compound & functional & remark & energy of formation ΔEf [eV per atom] \\
\hline
amorphous In37Ge5Te58 & ML-r2SCAN+rVV10 & a learned potential made the glass & -0.27 \\